ML-r²SCAN+rVV10 predicts that (Al2O3)0.562(SrO)0.438 glass (remark: a learned potential made the glass) has a mass per unit volume of 3.45 g/cc. ML-r²SCAN+rVV10 predicts that (Al2O3)0.93(Sc2O3)0.07 glass (remark: a learned potential made the glass) has a mass per unit volume of 3.21 g/cc.